GaN channel with a Zr0.7Si0.3O1.45As0.36 dielectric | ML-r2SCAN with hybrid band edges (remark: a learned potential made the glass; this method failed a lab check) | conduction band offset (Zr0.7Si0.3O1.45As0.36 relative to GaN) 1.40 eV
TeAlON glass (25.2 at.% Te, 11.3 at.% Al, 55.9 at.% O and 7.6 at.% N) | ML-DFT-r2SCAN (remark: a learned potential made the glass) | estimated E_g including tail states 2.29 eV